Machine-learning estimates for possibly hypothetical materials (not calculations)

ML-r2SCAN with spin–orbit coupling predicts that C14H26CdN2O14S2 (P-1) has a valence spin splitting coefficient α of 0.0000 eV Å.

ML-r2SCAN with spin–orbit coupling gives CaCs₂H₄ (I4/mmm, no. 139) a valence spin splitting coefficient α of 0.0000 eV Å.

ML-r2SCAN with spin–orbit coupling predicts that LuRbS₂ (R3̄m, no. 166) has a valence spin splitting coefficient α of 0.0000 eV Å.

ML-r2SCAN with spin–orbit coupling predicts that Cs2BaPa2O7 (I4/mmm) has a valence spin splitting coefficient α of 0.0000 eV Å.

ML-r2SCAN with spin–orbit coupling gives C₁₂H₁₆Cd₅Br₂N₂₈O₂ (P1̄, no. 2) a valence spin splitting coefficient α of 0.0000 eV Å.

ML-r2SCAN with spin–orbit coupling predicts that AlCa₃P₃ (Pnma, no. 62) has a valence spin splitting coefficient α of 0.0000 eV Å.

ML-r2SCAN with spin–orbit coupling gives AlS₃Y (Ama2, no. 40) a valence spin splitting coefficient α of 0.0690 eV Å.

ML-r2SCAN with spin–orbit coupling gives BiLaS (Pnma, no. 62) a valence spin splitting coefficient α of 0.0000 eV Å.